Task: estimate the ML-r2SCAN+rVV10 with HSE06 band edges result for the VN(100)/1L-PdS₂ junction (remark: this method failed a lab check).
Answer: electron barrier height 0.4 eV